Estimated by a model fitted to DFT

| Compound | System | Theory | Remark | Result |
|---|---|---|---|---|
| monoclinic HfO$_{2}$ | O$_{i}$–Fe$_{Hf}$ complex | ML-HSE06 | - | association energy for (Fe$_{Hf}$-O$_{i}$)$^{0}$ from Fe$_{Hf}^{0}$ + O$_{i}^{0}$ (positive = bound) 0.71 eV |
| 4H-SiC | Ga$_{C}$–As$_{Si}$ complex | surrogate HSE06 | shallow levels aren't counted | ε(2+/+) − E$_{v}$ 0.12 eV |
| theta-Al$_{2}$O$_{3}$ | Ni$_{i}$–Cr$_{i}$ complex | ML-estimated HSE06 | - | association energy for (Cr$_{i}$-Ni$_{i}$)$^{3+}$ from Cr$_{i}^{2+}$ + Ni$_{i}^{+}$ (positive = bound) -0.87 eV |
| monoclinic ZrO$_{2}$ | Ba$_{Zr}$–Al$_{Zr}$ complex | estimated HSE06 | - | association energy for (Al$_{Zr}$-Ba$_{Zr}$)$^{-}$ from Al$_{Zr}^{-}$ + Ba$_{Zr}^{0}$ (positive = bound) 1.89 eV |